# Output of a DFT surrogate for possibly hypothetical materials (not simulated directly)

| crystal | space group | system | theory | remark | trap level E_t − E_v (+1/0) [eV] |
|---|---|---|---|---|---|
| Ag1 In1 O2 | R-3m | interstitial H (H_i) | ML-hybrid DFT (HSE06) | further charges may be stable | 1.56 |
| BaCO3 | Pmmn | F on O's site | ML-hybrid DFT (HSE06) | further charges may be stable | 3.63 |
| Ga2 O5 Si1 | Pnma | O monovacancy (V_O) | ML-r2SCAN with HSE06 band edges | further charges may be stable | 3.24 |
| Sc1 Si1 Te3 | P-31m | Te-site F (F_Te) | ML-r2SCAN+rVV10 with HSE06 band edges | further charges may be stable | 1.07 |
| O4 Sc1 Ta1 | Pbcn | interstitial H (H_i) | ML-r2SCAN with HSE06 band edges | further charges may be stable | 4.58 |
| ScInS3 | Cmc21 | S on In's site | ML-r2SCAN+rVV10 with HSE06 band edges | further charges may be stable | 0.89 |
| CNAS (Ca3Al3NbSi2O14) | - | interstitial H (H_i) | ML-hybrid DFT (HSE06) | further charges may be stable | 4.39 |
| ordered In1.5Al0.5O3 | R-3 | interstitial H (H_i) | ML-r2SCAN with HSE06 band edges | further charges may be stable | 3.31 |
| CsAs2Se3 | Pnma | F on Se's site | ML-hybrid DFT (HSE06) | further charges may be stable | 1.34 |
| ordered Ti0.75Zr0.25O2 | P1 | Ti monovacancy (V_Ti) | ML-r2SCAN with HSE06 band edges | further charges may be stable | 1.16 |
| BaZn2(PO4)2 | P21/c | La on Ba's site | ML-DD-RSH-CAM | further charges may be stable | 7.56 |
| O2 Sn1 | Pmm2 | O self-interstitial (O_i) | ML-r2SCAN with HSE06 band edges | further charges may be stable | 1.06 |